Predictions of a model fitted to DFT for known or invented materials.

Crystal, Space group, System, Theory, Energy of formation [eV]
Ca₃InRu₂O₉, "P1, triclinic", "neutral missing O atom, O-rich", ML-r²SCAN, 3.45
V₃CrCoB₄, "Cm, monoclinic", "neutral missing Co atom, Co-rich", ML-r²SCAN, 1.85
FrTlBr4, P21/c, "neutral Tl vacancy, Tl-rich", ML-r2SCAN+rVV10, 3.51
Sc₅Ag₄In, "P4/mmm, tetragonal", "neutral missing Ag atom, Ag-rich", ML-r²SCAN, 1.35
YAl₃N₄, "Cm, monoclinic", "neutral missing Al atom, Al-rich", ML-r²SCAN, 6.75
Zr₄TaN₄, "I4/m, tetragonal", "neutral missing Zr atom, Zr-rich", ML-r²SCAN, 3.63
La₂Y₃Ge₅Pd₂Pt₃, "I-4m2, tetragonal", "neutral missing Pt atom, Pt-rich", ML-r²SCAN, 2.16
Ta2RhIr3, I41md, "neutral Rh vacancy, Rh-rich", ML-r²SCAN, 2.74
V₄GaGeC₂, "P-6m2, hexagonal", "neutral missing Ga atom, Ga-rich", ML-r²SCAN, 2.06
HgAl2S4, I-42m, "neutral S vacancy, S-rich", ML-r2SCAN+rVV10, 2.19
Bi₃AlTe₆, "Cm, monoclinic", "neutral missing Te atom, Te-rich", ML-r2SCAN+rVV10, 1.48
pyrochlore Gd₂Ir₂O₇, -, "neutral missing O atom, O-rich", ML-r²SCAN, 3.86
La₇Cu₁₅P₁₈, "P-3m1, trigonal", "neutral missing P atom, P-rich", ML-r²SCAN, 0.69
MgPdBi2, Pm, "neutral Pd vacancy, Pd-rich", ML-r²SCAN, 1.03
BaSrCaAlZnPd₄, "P4mm, tetragonal", "neutral missing Al atom, Al-rich", ML-r²SCAN, 2.21
CuCaS₂, "C2/m, monoclinic", "neutral missing Cu atom, Cu-rich", ML-r²SCAN, 0.99